To the reader: each result here is what a machine-learned model estimates the named functional would give, not a calculation or measurement. Some random noise has been added.

For Au(111) in contact with C40-type TaSi₂(112̄1) across an interface containing Al at 2.6 atoms per nm² (remark: not checked against measurements), the estimated DFT (r2SCAN) interfacial work of separation (both surfaces relaxed, impurity retained by the one that binds it more strongly) is about 1.8 J/m2.
Going by estimated DFT (r2SCAN), the bulk-to-interface segregation energy for the S-on-Si substitution at the SnO₂/Si(001) interface (remark: an idealized interface; a learned potential made the glass) should be -1.8 eV.
Method: estimated r2SCAN+rVV10; property: relaxed separation work (lower of the values for leaving the impurity on the film or on the substrate); structure: Au(111) deposited over 2.4 C atoms per square nanometre on fluorite-type CeO₂(110) (remark: this method failed a lab check: a work of adhesion's change between two substrates); value: 1.12 J/m2.
Property: complex binding energy (isolated defects minus complex) for neutral defects; system: a pair made of substitutional Fe and substitutional F in Si; estimated hybrid DFT (HSE06) value: 2.03 eV.
Our estimated DFT (r2SCAN) estimate of the segregation energy (negative when the best interface site is more stable than a site inside the semiconductor) for substitutional Se on the Si site sitting between the Be film and the Si(110) surface (remark: an idealized interface) is -1.96 eV.
What does estimated hybrid DFT (HSE06) give for the pair binding energy for neutral pair from neutral constituents (isolated defects minus complex) of the Ag$_\text{In}$-V$_\text{P}$ associate in zincblende indium monophosphide (No. 216)? about 1.7 eV.
When Pb(111) deposited over 1.3e15 atoms/cm² of N on Zr-terminated 211 MAX-type Zr₂SnC(0001) (remark: this method has passed no lab check, and failed one on pairs that react) is treated with estimated r2SCAN+rVV10, the relaxed film-substrate work of separation is about 1.3 J/m2.
Entry for a single F interstitial at the junction of Mo₃Ge and Si(001) (remark: an idealized interface): estimated DFT (r2SCAN) segregation energy per atom (most stable interface position minus a position inside the semiconductor) = about -1.55 eV.
Next is Sb(0001) in contact with wurtzite-type GaN(112̄0) across an interface containing 1.43 ML of C (remark: not checked against measurements), where estimated DFT (r2SCAN) puts the interfacial work of separation at 0.1 J/m2.
Estimated interface segregation energy (lowest-energy interface site minus semiconductor bulk site) for the Be_Si substitutional defect at the interface between V₃Sn and Si(110) (remark: an idealized interface) (estimated DFT (r2SCAN)): -1.97 eV.
The binding energy (positive if they attract) (between neutral defects) that estimated hybrid DFT (HSE06) assigns to a zirconium vacancy next to a substitutional aluminum impurity at the silicon site in zircon (ZrSiO4) is 0.5 eV.
Question: For a substitutional manganese impurity adjacent to an oxygen interstitial defect (Mn_Si–O_i) in Si, what is the binding energy (positive if they attract) (between neutral defects) in estimated hybrid DFT (HSE06)? Answer: about 0.6 eV.
With the estimated hybrid DFT (HSE06) functional, the association energy (positive means attraction) for neutral defects for a pair made of Cl on a lattice site and Cd on a lattice site in diamond-cubic Ge works out to 2.46 eV.
